Estimated by a model fitted to DFT

{"formula": "HfO2", "sg": "Pca21", "case": "Br on O's site next to Nb on Hf's site", "xc": "ML-estimated HSE06", "binding energy of the complex for Br_O[1-] + Nb_Hf[1-] -> (Br_O–Nb_Hf)[2-] (energy released on pairing) [eV]": 0.87}
{"formula": "InGaZnO4", "sg": "P2/m", "case": "As on In's site next to Hf on In's site, an ordered alloy", "xc": "estimated HSE06", "binding energy of the complex for neutral pair from neutral constituents (energy released on pairing) [eV]": 0.25}
{"formula": "bromellite (beryllium monoxide)", "case": "C_Be-V_Be", "xc": "ML-HSE06", "binding energy of the complex for neutral pair from neutral constituents (energy released on pairing) [eV]": 9.19}
{"formula": "4H-SiC", "sg": "P63mc", "case": "Bi on C's site next to N on C's site", "xc": "ML-predicted HSE06", "binding energy of the complex for Bi_C[1-] + N_C[1+] -> (Bi_C–N_C)[0] (energy released on pairing) [eV]": 0.81}
{"formula": "magnesium monoxide (MgO)", "case": "Al_Mg-Ti_Mg", "xc": "ML-predicted HSE06", "binding energy of the complex for Al_Mg[1+] + Ti_Mg[0] + e⁻ -> (Al_Mg–Ti_Mg)[0] (energy released on pairing) [eV]": 0.14}
{"formula": "ZnTe", "sg": "F-43m", "case": "S migration by the interstitial mechanism, zinc-blende, charge +2", "xc": "ML-r²SCAN", "migration barrier [eV]": 0.68}
{"formula": "C-type yttrium(III) oxide", "case": "Nb_Y-Cᵢ", "xc": "ML-HSE06", "binding energy of the complex for Nb_Y[1+] + Cᵢ[2-] -> (Nb_Y–Cᵢ)[1-] (energy released on pairing) [eV]": 1.78}
{"formula": "monoclinic zirconium oxide", "sg": "P2₁/c, No. 14", "case": "V_Zr-Feᵢ", "xc": "ML-estimated HSE06", "binding energy of the complex for V_Zr[2-] + Feᵢ[2+] -> (V_Zr–Feᵢ)[0] (energy released on pairing) [eV]": 4.19}
{"formula": "germanium (Ge)", "case": "interstitial Ta diffusion, 1+ charge state", "xc": "ML-predicted r²SCAN", "migration barrier [eV]": 1.67}
{"formula": "aluminium arsenide (AlAs)", "case": "interstitial Sb diffusion, 1+ charge state", "xc": "ML-predicted r²SCAN", "migration barrier [eV]": 0.97}
{"formula": "Si", "sg": "Fd-3m", "case": "Br migration by the interstitial mechanism, diamond-cubic, charge -1", "xc": "ML-r²SCAN", "migration barrier [eV]": 1.08}
{"formula": "HfZrO4", "sg": "Pc", "case": "Hf on Zr's site next to interstitial O, an ordered alloy", "xc": "ML-estimated HSE06", "remark": "shallow levels aren't counted", "trap level Et − Ev (2-/4-) [eV]": 5.41}